Predictions of a model fitted to DFT for known or invented materials (not calculations):

When IrNS [P2$_1$3] is calculated with ML-DFT (r2SCAN), the effective mass of a hole (m*$_h$) is 0.65 m₀.
We ran ML-DFT (r2SCAN) on Mg2SbN3 [Cmc21] and found that its E$_{form}$ is -0.53 eV per atom.
We ran ML-HSE06 + SOC on In0.375Al0.625As/In0.625Al0.375As on GaSb(001) (remark: this method failed a lab check) and found that its valence band step from In$_{0.625}$Al$_{0.375}$As to In$_{0.375}$Al$_{0.625}$As is -0.03 eV.
We ran ML-r²SCAN with HSE06 band edges on a ScNi$_2$ contact to ZnSe (110) (remark: this method failed a lab check) and found that its n-type Schottky barrier is 0.56 eV.
We ran ML-DD-RSH-CAM on a Si$_{Y}$ center in AgY$_2$AsS$_2$ [I$\bar{4}$m2] (remark: further charges may be stable) and found that its donor level (+/0) above E$_v$ is 0.80 eV.
We ran ML-r²SCAN+rVV10 on P2/c InNbO4(010) on P2/c Lu2WO6(001) (remark: this method failed a lab check) and found that its work of separation is 2.45 J m⁻².
When a (0001) slab of Ca$_4$Bi$_{12}$RuO$_{24}$ [P$\bar{3}$m1] is calculated with ML-DFT (PBEsol), the surface formation energy is 0.28 J m⁻².
When Nd$_2$LuScTi$_4$O$_{14}$ [Ima2] is calculated with ML-r²SCAN+U, the effective mass of electrons is 3.1 m₀.
We ran ML-r²SCAN+rVV10 with HSE06 band edges on a cubic Mg$_2$Ge (111)/cubic BaS (100) stack and found that its valence band step from BaS to Mg$_2$Ge is 2.66 eV.
We ran ML-DFT (r2SCAN) on ErSi on diamond(111) and found that its interface energy is 3.10 J m⁻².
We ran ML-r²SCAN+rVV10 on C7H5N3O6 [P-1] and found that its E$_{form}$ is -0.25 eV per atom.
We ran ML-HSE06 + SOC on Ga$_{0.5625}$Al$_{0.4375}$Sb/Al$_{0.8125}$In$_{0.1875}$Sb, (001) orientation, at the in-plane lattice constant of GaSb (remark: this method failed a lab check) and found that its valence band step from In$_{0.1875}$Al$_{0.8125}$Sb to Al$_{0.4375}$Ga$_{0.5625}$Sb is 0.10 eV.